Neural-network predictions (not calculations)

amorphous SiO2/HfO2 stack with an oxide layer whose cations are 75% barium and 25% indium by ML-r2SCAN meta-GGA (remark: a learned potential made the glass; this method failed a lab check; the HfO2 is largely crystalline) → gate threshold voltage shift -1.149 V
amorphous SiO2/HfO2 stack with an oxide layer whose cations are 75% radium and 25% magnesium by ML-r2SCAN meta-GGA (remark: a learned potential made the glass; this method failed a lab check; the HfO2 is largely crystalline) → gate threshold voltage shift -0.997 V
amorphous SiO2/HfO2 stack with an oxide layer whose cations are 50% silver and 50% tungsten by ML-r2SCAN meta-GGA (remark: a learned potential made the glass; this method failed a lab check; the HfO2 is largely crystalline) → gate threshold voltage shift -0.679 V
amorphous SiO2/HfO2 stack with an oxide layer whose cations are 50% lutetium and 50% tungsten at a combined areal density of 10.9×10¹⁴ cm⁻² by ML-r2SCAN meta-GGA (remark: a learned potential made the glass; this method failed a lab check; the HfO2 is largely crystalline) → gate threshold voltage shift -0.099 V
amorphous SiO2/HfO2 stack with an oxide layer whose cations are 50% lanthanum and 50% cerium by ML-r2SCAN meta-GGA (remark: a learned potential made the glass; this method failed a lab check; the HfO2 is largely crystalline) → gate threshold voltage shift -0.543 V
amorphous SiO2/HfO2 stack with an oxide layer whose cations are 50% gallium and 50% cerium at a combined areal density of 10.9×10¹⁴ cm⁻² by ML-r2SCAN meta-GGA (remark: a learned potential made the glass; this method failed a lab check; the HfO2 is largely crystalline) → gate threshold voltage shift -0.281 V
amorphous SiO2/HfO2 with an oxide layer of 50% Ac and 50% Tc by ML-r2SCAN meta-GGA (remark: a learned potential made the glass; this method failed a lab check; the HfO2 is largely crystalline) → gate threshold voltage shift -0.491 V
amorphous SiO2/HfO2 stack with an oxide layer whose cations are 75% technetium and 25% protactinium by ML-r2SCAN meta-GGA (remark: a learned potential made the glass; this method failed a lab check; the HfO2 is largely crystalline) → gate threshold voltage shift -0.216 V
amorphous SiO2/HfO2 stack with an oxide layer whose cations are 75% tin and 25% calcium by ML-r2SCAN meta-GGA (remark: a learned potential made the glass; this method failed a lab check; the HfO2 is largely crystalline) → gate threshold voltage shift -0.253 V
amorphous SiO2/HfO2 stack with an oxide layer whose cations are 75% thorium and 25% cerium by ML-r2SCAN meta-GGA (remark: a learned potential made the glass; this method failed a lab check; the HfO2 is largely crystalline) → gate threshold voltage shift -0.440 V
amorphous SiO2/HfO2 stack with an oxide layer whose cations are 75% radium and 25% rubidium by ML-r2SCAN meta-GGA (remark: a learned potential made the glass; this method failed a lab check; the HfO2 is largely crystalline) → gate threshold voltage shift -1.473 V
amorphous SiO2/HfO2 with an oxide layer of 75% P and 25% Ce by ML-r2SCAN meta-GGA (remark: a learned potential made the glass; this method failed a lab check; the HfO2 is largely crystalline) → gate threshold voltage shift -0.635 V
amorphous SiO2/HfO2 with an oxide layer of 50% Sc and 50% Eu by ML-r2SCAN meta-GGA (remark: a learned potential made the glass; this method failed a lab check; the HfO2 is largely crystalline) → gate threshold voltage shift -0.268 V
amorphous SiO2/HfO2 stack with an oxide layer whose cations are 75% strontium and 25% gallium by ML-r2SCAN meta-GGA (remark: a learned potential made the glass; this method failed a lab check; the HfO2 is largely crystalline) → gate threshold voltage shift -0.889 V
amorphous SiO2/HfO2 stack with an oxide layer whose cations are 50% germanium and 50% thulium by ML-r2SCAN meta-GGA (remark: a learned potential made the glass; this method failed a lab check; the HfO2 is largely crystalline) → gate threshold voltage shift -0.130 V
amorphous SiO2/HfO2 stack with an oxide layer whose cations are 75% tungsten and 25% scandium by ML-r2SCAN meta-GGA (remark: a learned potential made the glass; this method failed a lab check; the HfO2 is largely crystalline) → gate threshold voltage shift -0.156 V
amorphous SiO2/HfO2 with an oxide layer of 50% C and 50% W by ML-r2SCAN meta-GGA (remark: a learned potential made the glass; this method failed a lab check; the HfO2 is largely crystalline) → gate threshold voltage shift -0.342 V
amorphous SiO2/HfO2 stack with an oxide layer whose cations are 75% protactinium and 25% vanadium by ML-r2SCAN meta-GGA (remark: a learned potential made the glass; this method failed a lab check; the HfO2 is largely crystalline) → gate threshold voltage shift -0.258 V
amorphous SiO2/HfO2 stack with an oxide layer whose cations are 75% zirconium and 25% gadolinium by ML-r2SCAN meta-GGA (remark: a learned potential made the glass; this method failed a lab check; the HfO2 is largely crystalline) → gate threshold voltage shift -0.167 V
amorphous SiO2/HfO2 stack with an oxide layer whose cations are 75% barium and 25% molybdenum by ML-r2SCAN meta-GGA (remark: a learned potential made the glass; this method failed a lab check; the HfO2 is largely crystalline) → gate threshold voltage shift -1.148 V
amorphous SiO2/HfO2 stack with an oxide layer whose cations are 75% lithium and 25% europium by ML-r2SCAN meta-GGA (remark: a learned potential made the glass; this method failed a lab check; the HfO2 is largely crystalline) → gate threshold voltage shift -0.770 V
amorphous SiO2/HfO2 with an oxide layer of 75% Sr and 25% Al by ML-r2SCAN meta-GGA (remark: a learned potential made the glass; this method failed a lab check; the HfO2 is largely crystalline) → gate threshold voltage shift -0.889 V
amorphous SiO2/HfO2 stack with an oxide layer whose cations are 75% scandium and 25% calcium by ML-r2SCAN meta-GGA (remark: a learned potential made the glass; this method failed a lab check; the HfO2 is largely crystalline) → gate threshold voltage shift -0.333 V
amorphous SiO2/HfO2 stack with an oxide layer whose cations are 75% protactinium and 25% tellurium by ML-r2SCAN meta-GGA (remark: a learned potential made the glass; this method failed a lab check; the HfO2 is largely crystalline) → gate threshold voltage shift -0.392 V
amorphous SiO2/HfO2 stack with an oxide layer whose cations are 75% lithium and 25% scandium by ML-r2SCAN meta-GGA (remark: a learned potential made the glass; this method failed a lab check; the HfO2 is largely crystalline) → gate threshold voltage shift -0.715 V
amorphous SiO2/HfO2 stack with an oxide layer whose cations are 50% terbium and 50% titanium by ML-r2SCAN meta-GGA (remark: a learned potential made the glass; this method failed a lab check; the HfO2 is largely crystalline) → gate threshold voltage shift -0.205 V
amorphous SiO2/HfO2 with an oxide layer of 75% Dy and 25% Na by ML-r2SCAN meta-GGA (remark: a learned potential made the glass; this method failed a lab check; the HfO2 is largely crystalline) → gate threshold voltage shift -0.805 V
amorphous SiO2/HfO2 with an oxide layer of 50% Ba and 50% Sr by ML-r2SCAN meta-GGA (remark: a learned potential made the glass; this method failed a lab check; the HfO2 is largely crystalline) → gate threshold voltage shift -1.289 V
amorphous SiO2/HfO2 stack with an oxide layer whose cations are 50% silver and 50% yttrium by ML-r2SCAN meta-GGA (remark: a learned potential made the glass; this method failed a lab check; the HfO2 is largely crystalline) → gate threshold voltage shift -0.855 V
a-SiO2/NdO_x/a-HfO2 (3.6×10¹⁴ Nd atoms/cm² in the interlayer) by ML-r2SCAN meta-GGA (remark: a learned potential made the glass; this method failed a lab check; the HfO2 is largely crystalline) → gate threshold voltage shift -0.574 V
amorphous SiO2/HfO2 stack with an oxide layer whose cations are 75% carbon and 25% indium by ML-r2SCAN meta-GGA (remark: a learned potential made the glass; this method failed a lab check; the HfO2 is largely crystalline) → gate threshold voltage shift -0.441 V
amorphous SiO2/HfO2 stack with an oxide layer whose cations are 75% gallium and 25% bismuth by ML-r2SCAN meta-GGA (remark: a learned potential made the glass; this method failed a lab check; the HfO2 is largely crystalline) → gate threshold voltage shift -0.164 V